formula & symmetry & system & functional & defect formation enthalpy ΔH$_f$ [eV] \\
\hline
potassium carbide (KC) & P$\bar{6}$m2 & neutral carbon-site vacancy, in the carbon-rich limit & ML-r2SCAN & 1.49 \\
ClLaNb$_2$O$_6$ & P2$_1$/m & neutral oxygen-site vacancy, in the oxygen-rich limit & ML-r2SCAN & 5.27 \\
FeSi4Ni2Ir5W4 & Imm2 & neutral Fe vacancy, Fe-rich & ML-r2SCAN & 1.40 \\
AgAlGeSe$_4$ & I$\bar{4}$ & neutral silver-site vacancy, in the silver-rich limit & ML-r2SCAN & 1.16 \\